Compound, Theory, Remark, Electron barrier height [eV]
amorphous Ca₀.₆Si₀.₄O₁.₄ gate dielectric on single-layer molybdenum diselenide, ML-r²SCAN with hybrid band edges, a learned potential made the glass; this method failed a lab check, 3.0